Machine-learning estimates, not calculations

According to ML-r2SCAN+rVV10, Cu(111) on GaPO4(01−12) (berlinite structure) (remark: this method failed a lab check: a work of adhesion's change between two substrates) has a work of separation of 0.9 J/m2.
At the ML-r2SCAN+rVV10 level, C2/m NbTe2(20-1) on I41md NbAs(001) shows a work of separation of 2.1 J/m2.
According to ML-r2SCAN+rVV10, LaPd₃(100) covered by cubic TaN(100) has a work of separation of 2.7 J/m2.
According to ML-r2SCAN+rVV10, Na₂S(111) covered by BeTe(110) has a work of separation of 0.2 J/m2.
According to ML-r2SCAN+rVV10, HgF₂(111) covered by Na₂O(111) has a work of separation of 1.5 J/m2.
According to ML-r2SCAN+rVV10, I41/amd Mo2N(001) on P6/mmm LaZn5(10-10) has a work of separation of 2.8 J/m2.
At the ML-r2SCAN+rVV10 level, NiO(100) covered by NbP(001) (remark: this method failed a lab check: work of separation) shows a work of separation of 1.6 J/m2.
According to ML-r2SCAN+rVV10, Ga₂Se₃(010) covered by Hf₅Ge₃(101̄0) (remark: this method failed a lab check: work of separation) has a work of separation of 2.4 J/m2.